| Formula | Symmetry | Case | Theory | Remark | Result |
|---|---|---|---|---|---|
| Ca2Ni[B(OH)4]2(OH)4 | P-1 | - | ML-DFT-r2SCAN | - | Debye temp. 561 K |
| ScMg$_{2}$Pd$_{3}$ | P$\bar{3}$m1, No. 164 | - | ML-DFT-r2SCAN | - | atomisation energy per atom including spin-orbit effects 4.09 eV atom⁻¹ |
| TiTa(PO4)3 | R-3 | at 300 K | ML-DFT-r2SCAN | - | lattice thermal conductivity at a crystallite size of 100 nm 1.50 W/mK |
| K$_{2}$CaSnTe$_{4}$ | I$\bar{4}$2m, No. 121 | - | ML-r2SCAN+rVV10 and r2SCAN | - | absolute infrared intensity of the most intense band 350 km/mol |
| Sc2Rh4Sn3Sb | P-4m2 | - | ML-DFT-r2SCAN | - | elastic stiffness C11 166 GPa |
| BiMnO4 | P2/c | - | ML-r2SCAN shifted to the HSE06 gap | - | birefringence at 589 nm 0.66 |
| CoMo$_{2}$Cl$_{10}$ | Cc, No. 9 | - | ML-r2SCAN+U+rVV10 | - | conduction-band density-of-states effective mass 6.8 m₀ |
| La$_{5}$Pt$_{2}$Ge$_{4}$ | Pbam, No. 55 | - | ML-DFT-r2SCAN | - | 550 nm reflectance 47.3 % |
| MnAu$_{3}$Zn$_{4}$ | I4/mmm, No. 139 | - | ML-DFT-r2SCAN | - | spectral extent of optical hyperbolicity 0.000 eV |
| amorphous Ge41As7Se52 | - | - | ML-r2SCAN+rVV10 | a learned potential made the glass | average nearest-neighbor bond length 2.446 Å |
| ScZrIn | Cmcm | - | ML-DFT-r2SCAN | - | D(E$_{F}$) 0.713 per eV per atom |
| Ni$_{17}$Sr$_{7}$O$_{24}$ | Pmm2, No. 25 | - | ML-DFT-r2SCAN | - | energy of the next same-spin conduction band above the lowest conduction band 0.12 eV |
| Be(BH$_{4}$)$_{2}$ | Pma2, No. 28 | - | ML-DFT-r2SCAN | - | hole DOS effective mass 5.4 m₀ |
| K$_{3}$AlO$_{3}$ | C2/m, No. 12 | for T = 300 K | ML-DFT-r2SCAN | - | median phonon group velocity (heat-carrying modes) 2.61 km s⁻¹ |
| cadmium pyroantimonate | Fd$\bar{3}$m, No. 227 | - | ML-DFT-r2SCAN | - | hole polaron binding energy 282 meV |
| SrBeGe2N4 | I-4 | - | ML-r2SCAN shifted to the HSE06 gap | - | refractive index n in the crystallographic c direction at λ = 589 nm 2.25 |